Rough figures, taken from calculations and perturbed at random

At the approximate HSE06 level, the complex formed by an indium atom occupying a hafnium lattice site and a zirconium atom occupying a hafnium lattice site in monoclinic HfO2 (remark: the host may rearrange around In_Hf(+1)) shows a complex binding energy ((In(Hf)-Zr(Hf))[+] formed from In(Hf)[+] + Zr(Hf)[0], energy cost of separating the pair) of 0.02 eV. According to approximate HSE06, Ge on La's site next to a vacancy of La in hexagonal La2O3 in P-3m1 (remark: the host may rearrange around Ge_La–v_La(0); Ge_La–v_La can rearrange into a lower defect; the host may rearrange around v_La(0)) has a complex binding energy (neutral defects, energy cost of separating the pair) of 3.57 eV. At the approximate HSE06 level, the complex formed by a boron atom occupying a gallium lattice site and an iron atom occupying a gallium lattice site in wurtzite GaN in P63mc shows a complex binding energy (neutral defects, energy cost of separating the pair) of -0.52 eV. At the approximate HSE06 level, the complex formed by a lithium atom occupying an aluminum lattice site and a titanium atom occupying an aluminum lattice site in w-AlN shows a complex binding energy (EF at the VBM, energy cost of separating the pair) of 0.02 eV. According to approximate HSE06, the complex formed by a nitrogen atom occupying an oxygen lattice site and a silicon atom occupying a gallium lattice site in β-Ga2O3 has a complex binding energy (neutral defects, energy cost of separating the pair) of 1.91 eV. At the approximate HSE06 level, the complex formed by a gallium atom occupying a zirconium lattice site and an oxygen vacancy in monoclinic ZrO2 shows a complex binding energy (neutral defects, energy cost of separating the pair) of 4.4 eV. At the approximate HSE06 level, Na on Zn's site next to a vacancy of Zn in wurtzite ZnO in P63mc (remark: the host may rearrange around Na_Zn–v_Zn(0); a level of Na_Zn may be missing) shows a complex binding energy (neutral defects, energy cost of separating the pair) of 2 eV. At the approximate HSE06 level, the complex formed by a substitutional antimony dopant and the fluorine interstitial in diamond cubic Si shows a complex binding energy ((Sb(Si)-F(i))[2+] formed from Sb(Si)[+] + F(i)[+], energy cost of separating the pair) of -1 eV. According to approximate HSE06, the complex formed by a carbon atom occupying an oxygen lattice site and an oxygen vacancy in α-Al2O3 has a complex binding energy ((C(O)-V(O))[0] formed from C(O)[−] + V(O)[+], energy cost of separating the pair) of 1.36 eV. According to approximate HSE06, the complex formed by a germanium atom occupying a silicon lattice site and a germanium atom occupying a silicon lattice site in 4H-SiC in P63mc has a complex binding energy (EF at the VBM, energy cost of separating the pair) of 0.01 eV. At the approximate HSE06 level, the complex formed by a boron atom occupying a silicon lattice site and the hydrogen interstitial in alpha-quartz SiO2 in P3221 shows a complex binding energy ((B(Si)-H(i))[+] formed from B(Si)[0] + H(i)[+], energy cost of separating the pair) of 0.53 eV. At the approximate HSE06 level, Si on Ge's site next to Y on Ge's site in alpha-quartz GeO2 in P3121 (remark: Si_Ge–Y_Ge can rearrange into a lower defect; the host may rearrange around Si_Ge–Y_Ge(+1); Y_Ge can rearrange into a lower defect; the host may rearrange around Y_Ge(+1)) shows a complex binding energy ((Si(Ge)-Y(Ge))[+] formed from Si(Ge)[0] + Y(Ge)[+], energy cost of separating the pair) of 0.44 eV. According to approximate HSE06, C on Si's site next to a vacancy of N in beta-Si3N4 in P63/m (remark: C_Si–v_N can rearrange into a lower defect) has a complex binding energy (neutral defects, energy cost of separating the pair) of 2.61 eV. At the approximate HSE06 level, the complex formed by a gallium atom occupying a tin lattice site and the hydrogen interstitial in tetragonal SnO shows a complex binding energy ((Ga(Sn)-H(i))[0] formed from Ga(Sn)[−] + H(i)[+], energy cost of separating the pair) of 1.91 eV. At the approximate HSE06 level, the complex formed by a substitutional gallium dopant and a substitutional phosphorus dopant in α-Ge shows a complex binding energy ((Ga(Ge)-P(Ge))[0] formed from Ga(Ge)[−] + P(Ge)[+], energy cost of separating the pair) of 0.58 eV. At the approximate HSE06 level, the complex formed by a tin atom occupying a germanium lattice site and the oxygen interstitial in zinc-blende SiGe (ordered alloy phase) (remark: Sn_Ge–O_i(0) can rearrange into a lower defect; Sn_Ge(0) can rearrange into a lower defect) shows a complex binding energy (neutral defects, energy cost of separating the pair) of 0.29 eV. According to approximate HSE06, La on Zr's site next to La on Zr's site in HfZrO4 in Pc (an ordered alloy) (remark: La_Zr–La_Zr(+1) has rearranged away from the named sites; the host may rearrange around La_Zr–La_Zr(+1); a lower state of La_Zr–La_Zr(+1) may be missing; the host may rearrange around La_Zr(+2)) has a complex binding energy (Fermi level at the host's own trapped hole's level, energy cost of separating the pair) of 0.37 eV. According to approximate HSE06, the complex formed by a tantalum atom occupying a tin lattice site and a zinc atom occupying a tin lattice site in rutile SnO2 in P42/mnm has a complex binding energy ((Ta(Sn)-Zn(Sn))[+] formed from Ta(Sn)[+] + Zn(Sn)[0], energy cost of separating the pair) of 0.25 eV. At the approximate HSE06 level, the complex formed by a silicon atom occupying an indium lattice site and an oxygen vacancy in bixbyite In2O3 in Ia-3 shows a complex binding energy (EF at midgap, energy cost of separating the pair) of 0.17 eV. At the approximate HSE06 level, the complex formed by a nitrogen atom occupying a sulfur lattice site and a molybdenum vacancy in 2H-MoS2 (remark: N_S–v_Mo can rearrange into a lower defect) shows a complex binding energy (neutral defects, energy cost of separating the pair) of 0.58 eV.